Machine-learning estimates, not calculations

diamond cubic Si [Fd-3m], Zn on Si's site next to interstitial vanadium (V, which isn't a vacancy) by surrogate hybrid DFT (HSE06) => binding energy Eb for Fermi energy at the valence band edge (positive = bound) 1.64 eV
monoclinic HfO2, Fe substituting for Hf next to Sc at a Hf site by surrogate HSE06 => Fermi-level-dependent binding energy at the host's own trapped hole's level 0.17 eV
diamond (C), N substituting for C as a nearest neighbour of F on the C sublattice by ML-HSE06 => binding energy (positive if they attract) (F_C(+1) + N_C(+1) → F_C–N_C(+2)) 1.63 eV
h-BN [P63/mmc], nearest-neighbor pair of a Fe_i interstitial and an O atom occupying a N site by estimated HSE06 => pair binding energy at total charge +1 0.26 eV
HfZrO4 [Pc], complex of C in place of one O atom and a Na atom occupying a Hf site, an ordered alloy by ML-HSE06 => energy released by the reaction C_O(+6) + Na_Hf(-3) → C_O–Na_Hf(+3) 4.08 eV
α-quartz SiO2, single O interstitial with one O atom in place of a host Si atom as its nearest neighbour by ML-estimated HSE06 => binding energy (positive if they attract) (O_Si(0) + O_i(0) → O_Si–O_i(0)) 3.74 eV
bixbyite Y2O3, C occupying one Y site adjacent to the As_O substitutional defect by surrogate HSE06 => binding energy (positive if they attract) (between neutral defects) 4.51 eV
diamond-cubic Ge [Fd-3m], antimony substituting for germanium next to a carbon interstitial by ML-predicted HSE06 => pair binding energy at total charge 0 0.48 eV
beta-Ga2O3, nearest-neighbour configuration of an interstitial H atom and the Sr_Ga substitutional defect by estimated HSE06 => binding energy (positive if they attract) (between neutral defects) 4.04 eV
4H-SiC, V_C-F_i complex by surrogate HSE06 => binding energy of the +2 complex 3.11 eV
rutile TiO2, 1NN complex of the I_O substitutional defect with a single C atom replacing Ti by ML-predicted HSE06 => binding energy (positive if they attract) (C_Ti(0) + I_O(+3) → C_Ti–I_O(+3)) 1.49 eV
InGaZnO4 [P2/m], complex of calcium in place of one zinc atom and tin on the gallium site, an ordered alloy by ML-HSE06 => binding energy (Fermi level at the conduction band's bottom) 0.02 eV
zinc-blende GaAs, Na on Ga's site next to interstitial Ni by estimated HSE06 => complex binding energy for total charge 0 1.38 eV
orthorhombic Si2N2O, As substituting for N next to a Fe_i interstitial by ML-predicted HSE06 => binding energy (positive if they attract) (between neutral defects) 0.62 eV
HfSiO4 [I41/amd], Ti substituting for Hf and substitutional N on the O site on neighbouring sites by ML-HSE06 => defect-pair binding energy for N_O(-1) + Ti_Hf(-2) → N_O–Ti_Hf(-3) -0.89 eV
zinc-blende InP, Nb substituting for In immediately neighbouring Al occupying one In site by ML-predicted HSE06 => binding energy of the +2 complex -0.06 eV
m-zirconium oxide, pair made of vanadium in an interstitial position and a substitutional C impurity at the O site by estimated hybrid DFT (HSE06) => binding energy (positive if they attract) (C_O(+3) + vanadium_i(+2) → C_O–vanadium_i(+5)) -0.24 eV
3C-GaP, 1NN complex of Ag occupying one Ga site with W at a site normally held by Ga by surrogate HSE06 => binding energy (attraction positive) for Ag_Ga(-1) + W_Ga(+1) → Ag_Ga–W_Ga(0) 1.11 eV
wurtzite AlN [P63mc], O on N's site next to P on Al's site by estimated HSE06 => reaction energy gain for O_N(+1) + P_Al(+2) → O_N–P_Al(+3) -1.74 eV
alpha-Al2O3 [R-3c], nearest-neighbor pair of interstitial H and interstitial Fe by surrogate HSE06 => binding energy (positive if they attract) (Fe_i(0) + H_i(+1) → Fe_i–H_i(+1)) 1.15 eV
wurtzite GaN [P63mc], Se_N-Zn_Ga complex by ML-estimated HSE06 => binding energy (positive if they attract) (Fermi level at the conduction band's bottom) 0.83 eV
bulk 2H-MoS2, Si on Mo's site next to Sr on Mo's site by estimated HSE06 => complex binding energy for total charge 0 1.32 eV
A-La2O3, C on La's site next to P on La's site by ML-estimated HSE06 => reaction energy gain for C_La(-5) + P_La(-2) → C_La–P_La(-7) 0.38 eV